Surrogate-model predictions

Ag, As_Ag–V_Ag complex, fcc by surrogate r2SCAN → migration barrier 0.51 eV
bulk 2H-WSe2, 1NN complex of substitutional Be on the W site with one H atom in an interstitial position by ML-estimated HSE06 → energy released by the reaction Be_W(-3) + H_i(+1) → Be_W–H_i(-2) 1.73 eV
crystalline InGaZnO4, with Ga and Zn ordered in rows, V_Ga defect directly beside Sr substituting for In by ML-estimated HSE06 → equilibrium binding energy at the conduction band's bottom -0.79 eV
wurtzite AlN (P63mc), Li on Al's site next to Mn on Al's site by ML-estimated HSE06 → binding energy of the 0 complex 1.38 eV
alpha-Al2O3 (R-3c), As_O-Na_i pair by ML-HSE06 → binding energy (positive if they attract) (between neutral defects) 5.15 eV
germanium, Sb on the Ge site paired with a Ge vacancy in charge state -2 by surrogate HSE06 → migration barrier 0.87 eV
wurtzite GaN (P63mc), 1NN complex of a single F atom replacing N with Re substituting for Ga by ML-predicted HSE06 → energy lowering upon pairing, F_N(0) + Re_Ga(0) → F_N–Re_Ga(0) 1.19 eV
Hf0.5Zr0.5O2 in hafnia's polar orthorhombic form, with Hf and Zr in alternate (001) planes, Sc on Zr's site next to interstitial H by ML-HSE06 (remark: shallow levels aren't counted) → transition level above valence band (0/-2) 4.2 eV
cubic Sc2O3 (Ia-3), Si at a Sc site beside a S_O substitution by estimated HSE06 (remark: shallow levels aren't counted) → depth of the +5/+3 level below the CBM 4.51 eV
zinc-blende CdTe, H at an interstitial site as a nearest neighbour of Sn on the Cd sublattice by ML-estimated HSE06 → Fermi-level-dependent binding energy at the conduction band's bottom 0.38 eV
zinc-blende ZnS (F-43m), Na_Zn-Sn_Zn pair by estimated HSE06 → binding energy of the -1 complex 0.17 eV
CaF2 (Fm-3m), Ga on Ca's site next to interstitial Li by surrogate HSE06 → binding energy (Fermi level at the conduction band's bottom) 1.77 eV
α-quartz SiO2, S_O substitutional defect directly beside the Fe_i defect by estimated HSE06 → pair binding energy for a Fermi level at the conduction band's bottom 0.58 eV
β-Ga2O3 (C2/m), 1NN complex of the Cu interstitial with Fe at a site normally held by Ga by ML-estimated HSE06 (remark: shallow levels aren't counted) → energy of the +2/+1 transition above the valence band top 1.94 eV
4H-SiC, substitutional B on the C site paired with one F atom in place of a host C atom at nearest-neighbour distance by ML-estimated HSE06 → fixed-charge binding energy for B_C(-1) + F_C(+3) → B_C–F_C(+2) 1.59 eV
hafnon (HfSiO4), complex of a Mn_Hf substitution and Sn substituting for Si by ML-estimated HSE06 → association energy for Mn_Hf(-1) + Sn_Si(0) → Mn_Hf–Sn_Si(-1) 0.33 eV
monoclinic HfO2 (P21/c), one Mg atom in place of a host Hf atom with the Be interstitial as its nearest neighbour by surrogate HSE06 → energy released by the reaction Mg_Hf(-2) + Be_i(0) → Mg_Hf–Be_i(-2) 0.53 eV
sinoite (Si2N2O), Li at an interstitial site directly beside O on the Si sublattice by ML-predicted HSE06 → association energy for O_Si(-2) + Li_i(+1) → O_Si–Li_i(-1) 3.82 eV
hexagonal La2O3, single Sn atom replacing La in the first coordination shell of the As-on-La substitution by ML-estimated HSE06 (remark: shallow levels aren't counted) → -5/-7 ionization level above the VBM 5.29 eV
beta-Si3N4 (P63/m), As_Si-Ti_Si pair by estimated HSE06 → pair binding energy at total charge -1 0.45 eV
litharge-type SnO, Be on Sn's site next to interstitial C by ML-HSE06 → binding energy (attraction positive) for Be_Sn(0) + C_i(+1) → Be_Sn–C_i(+1) 1.9 eV
zinc-blende ZnSe, complex of an Al_Zn substitution and a Ni_Zn substitution by ML-HSE06 → binding energy (positive if they attract) (Fermi level at the conduction band's bottom) 0.71 eV
2H-WS2, Ag_W-Re_W complex by ML-predicted HSE06 → binding energy of the pair in charge state -1 1.13 eV
2H-MoS2 (P63/mmc), Si substituting for S adjacent to an extra K atom between lattice sites by ML-estimated HSE06 (remark: shallow levels aren't counted) → E(+1/0) − E_VBM 0.42 eV
bixbyite Y2O3, titanium at an yttrium site paired with an oxygen atom at an interstitial site by ML-HSE06 (remark: shallow levels aren't counted) → ε(+1/-1) referenced to the valence band edge 1.8 eV
bixbyite In2O3, C occupying one O site and N at an interstitial site on neighbouring sites by estimated HSE06 (remark: shallow levels aren't counted) → ε(+3/+1) − E_V 2.57 eV
wurtzite BeO (P63mc), Sc_Be-Ta_Be pair by surrogate HSE06 (remark: shallow levels aren't counted) → ε(+4/+3) referenced to the valence band edge 2.45 eV
tetragonal SrTiO3 (I4/mcm), complex of Ga substituting for Sr and interstitial Ti at nearest-neighbour separation by ML-HSE06 (remark: shallow levels aren't counted) → +2/+1 ionization level above the VBM 3.1 eV
ZnO, In(Zn) diffusing via V(Zn) in charge state -1, wurtzite by ML-estimated r2SCAN → migration barrier 1.29 eV
argutite (GeO2), Fe_Ge-Ti_Ge pair by estimated HSE06 (remark: shallow levels aren't counted) → +1/0 ionization level above the VBM 0.73 eV
SiGe, ordered as zinc blende (the real alloy is random), 1NN complex of the Au-on-Si substitution with one As atom in place of a host Si atom by ML-estimated HSE06 (remark: shallow levels aren't counted) → 0/-1 ionization level above the VBM 0.63 eV
C (Fd-3m), interstitial Fe atoms in the 0 charge state, diamond-cubic by ML-estimated r2SCAN → migration enthalpy 1.25 eV